# ML estimates for possibly hypothetical materials (not simulated directly)

formula, theory, remark, electron injection barrier [eV]
Fm-3m Al(111) on Aem2 Bi2TeO5(100), ML-r2SCAN+rVV10 with HSE06 band edges, this method failed a lab check, 0.44
NiAs(10-10)/Cu2ZnGeSe4(001), ML-r2SCAN+rVV10 with HSE06 band edges, this method failed a lab check, 0.31
NdS(100)/Cu3TaS4(110), ML-r2SCAN+rVV10 with HSE06 band edges, this method failed a lab check; 4f levels left out, 0.63
I4/mcm Pt3Ge(112) on C2/m As2Te3(100), ML-r2SCAN+rVV10 with HSE06 band edges, this method failed a lab check, 0.27
PtSe2(0001)/CdTe(100), ML-r2SCAN+rVV10 with HSE06 band edges, this method failed a lab check, 1.03
"Fm-3m CoSi2(111) on I-43d Bi4Si3O12(100), fit 3", ML-r2SCAN+rVV10 with HSE06 band edges, this method failed a lab check, 2.30
P63/mmc AlTi4N3(0001) on Ia-3 Sc2O3(100), ML-r2SCAN+rVV10 with HSE06 band edges, this method failed a lab check, 1.26
P6/mmm LaZn5(11-21) on P-3m1 Pr2O2Se(01-11), ML-r2SCAN+rVV10 with HSE06 band edges, this method failed a lab check; 4f levels left out, 0.94
Mo3Si(111)/Li3PO4(100), ML-r2SCAN+rVV10 with HSE06 band edges, this method failed a lab check, 2.98
SrSn(111)/SiO2(101) [P41212], ML-r2SCAN+rVV10 with HSE06 band edges, this method failed a lab check, 2.41
Fm-3m Co2FeGa(110) on C2/c LaNbO4(110), ML-r2SCAN+rVV10 with HSE06 band edges, this method failed a lab check, 2.28
C2/c Cu6Sn5(100) on Ia-3 Sc2O3(110), ML-r2SCAN+rVV10 with HSE06 band edges, this method failed a lab check, 2.14
"P4/mmm FePt(001) on R-3c NdAlO3(0001), fit 4", ML-r2SCAN+rVV10 with HSE06 band edges, this method failed a lab check; 4f levels left out, 1.47
P63/mmc La(0001) on P-43n Ag3PO4(100), ML-r2SCAN+rVV10 with HSE06 band edges, this method failed a lab check, 0.05
Pnma SrRuO3(010) on Fm-3m BaO(100), ML-r2SCAN+rVV10 with HSE06 band edges, this method failed a lab check, 0.95
Ir3Ge7(110)/rhombohedral Ga2O3(0001), ML-r2SCAN+rVV10 with HSE06 band edges, this method failed a lab check, 1.30
Pnnm CuSe2(010) on Fm-3m K2SnCl6(100), ML-r2SCAN+rVV10 with HSE06 band edges, this method failed a lab check, 1.79
SrPd5(10-10)/Ag2SeO4(001), ML-r2SCAN+rVV10 with HSE06 band edges, this method failed a lab check, 0.28
"ThSe(100)/cubic HfO2(110), coincidence cell 2", ML-r2SCAN+rVV10 with HSE06 band edges, this method failed a lab check, 0.82
Cu(110)/AuI(001), ML-r2SCAN+rVV10 with HSE06 band edges, this method failed a lab check, 1.18
NdTe(100)/Mg3NF3(100), ML-r2SCAN+rVV10 with HSE06 band edges, this method failed a lab check; 4f levels left out, 1.81
C2/m NbTe2(10-1) on P4mm PbTiO3(100), ML-r2SCAN+rVV10 with HSE06 band edges, this method failed a lab check, 1.86
Pm-3m MgAu(111) on Pnma ScAlO3(100), ML-r2SCAN+rVV10 with HSE06 band edges, this method failed a lab check, 2.08
Fm-3m Al(100) on P4/nmm Ba2OTe(001), ML-r2SCAN+rVV10 with HSE06 band edges, this method failed a lab check, 0.91
FeSn(0001)/SrBiO3(011), ML-r2SCAN+rVV10 with HSE06 band edges, this method failed a lab check, 0.15
Y2BiO2(101)/YPtSb(100), ML-r2SCAN+rVV10 with HSE06 band edges, this method failed a lab check, 0.83
Pm-3m YB6(111) on I41/amd BaCu2O2(001), ML-r2SCAN+rVV10 with HSE06 band edges, this method failed a lab check, 0.79
Fe(100)/RbLaSe2(10-14), ML-r2SCAN+rVV10 with HSE06 band edges, this method failed a lab check, 0.55
ZrMo2(111)/AgIn5Se8(001), ML-r2SCAN+rVV10 with HSE06 band edges, this method failed a lab check, 0.71
Cr5B3(001)/LiCl(100), ML-r2SCAN+rVV10 with HSE06 band edges, this method failed a lab check, 2.53
NiS(02-21)/Ta2O5(100), ML-r2SCAN+rVV10 with HSE06 band edges, this method failed a lab check, 1.04
"Ac(111)/Ca3PN(100), coincidence cell 3", ML-r2SCAN+rVV10 with HSE06 band edges, this method failed a lab check, 0.77